A fitted model's guesses for possibly hypothetical materials.

Crystal  Symmetry  Functional  Remark  Result
CuInSnS4  I-4, #82  ML-r2SCAN+rVV10  -  bulk modulus K 41.5 GPa
amorphous germanium boron oxynitride (B/(Ge+B) = 0.21, N/(N+O) = 0.64)  -  ML-r2SCAN+rVV10  a learned potential made the glass  mass density ρm 4.20 g/cc